Estimates, from a fitted model

# ML-estimated bulk modulus [GPa]; ML-estimated atomic volume [Å³]; ML-estimated Debye temperature [K]
Mg2Si0.96Ge0.04O4 (Pnma, orthorhombic), 130 10.3 750
GeSiW, 202 14.3 540
PdAlCo2, 185 12.7 388
Mg0.98Nb0.02O, 160 9.4 909
Au0.22Pd0.78Te2, 63 25 203
Gd1 Nd1 O3 (C2/m, monoclinic), 139 14.9 380
As1 F1 Fe1 Ni1, 101 13.0 294
InAg13, 100 17.3 209
Co2 Ge1 H2 O9 Si2, 104 10.2 546
N1 Os3, 378 12.0 369
Dy2 O7 S2, 88 13.1 369
Ta4CrPH2O4, 198 11.1 394
H2 O10 Pr1 Rb3 Si3, 49.2 15.0 340
Al2.3Pt1.7, 176 15.5 374
LiFeSb, 49.5 17.6 261
MgGe, 54 20 347
Fe1 Ni2 O8 P2, 97 11.0 510
As1 Mn3 Ni1, 101 13.6 327
Fe0.998Cu0.002CO3, 117 9.7 515
Mg1 Mn1 O6 Y2, 171 11.0 548
Cu3In, 116 13.9 267
CrAs0.1Nb0.9O4, 175 11.1 598
Co1 Zn1, 147 12.4 401
O4 Sb1 Tl3, 23.4 19.7 144
HgS0.8Se0.2, 56 25 153
Ga1.58Y0.42O3, 156 11.7 504
TaBiS4, 41.7 23 198
Ge2 Lu1, 85 19.6 284
Br6 K2 S1, 16.4 31 150
Hf0.32Ga0.68I3.3, 10.8 41 110
Gd3Fe5Se12, 44.6 22 212
FeH12Br2O14, 21.5 10.4 305